Output of a DFT surrogate for possibly hypothetical materials (not first-principles results).

With ML-r²SCAN+rVV10, we obtain for amorphous Hf56Pt31Ti13 oxide (remark: a learned potential made the glass) a density of 8.48 g/cm3.

Calculations on the Ga₀.₆₂₅Al₀.₃₇₅P–InP heterointerface on AlAs₀.₅₆₂₅P₀.₄₃₇₅(001) with ML-HSE06 + SOC (remark: this method failed a lab check) yield a valence band step from InP to Al₀.₃₇₅Ga₀.₆₂₅P of -0.34 eV.

Calculations on the SrHfO₃–Bi₀.₅Y₀.₅ScO₃ heterointerface on SrTiO₃(001) with an ML model of a dielectric-dependent hybrid + SOC (remark: this method failed a lab check) yield a conduction band step from SrHfO₃ to Y₀.₅Bi₀.₅ScO₃ of -0.75 eV.

Calculations on Pd3Lu on amorphous ZrO2 with ML-DFT (r2SCAN) (remark: a learned potential made the glass; this method failed a lab check) yield an eWF of 4.23 eV.

With ML-r²SCAN+rVV10, we obtain for Cu(111) on ReO3(110) (rhenium trioxide structure) (remark: this method failed a lab check) a reversible work per unit area to separate the interface into two free surfaces of 0.92 J/m².

With ML-DFT (r2SCAN), we obtain for the (10-10) surface of BaPt4Ca (P-6m2) a specific surface energy of 1.17 J/m².

With ML-r²SCAN+rVV10, we obtain for Cd₁₆HgMg₈Se₃₂Zn₇ (I4̄) a modulus of rigidity of 17.1 GPa.

Calculations on the BaSnO₃–Pb₀.₅Ba₀.₅SnO₃ heterointerface on SrTiO₃(001) with an ML model of a dielectric-dependent hybrid + SOC (remark: this method failed a lab check) yield a conduction band step from BaSnO₃ to Ba₀.₅Pb₀.₅SnO₃ of 0.16 eV.